Crystal	Space group	Theory	Volume-normalised absorption cross-section of a small spherical particle in water over 400–700 nm [μm²/μm³]
Sc6AuSe2SO2	Fddd, orthorhombic	ML-r²SCAN	27.1
InAg3GeAu	Pmmm	ML-r²SCAN	15.7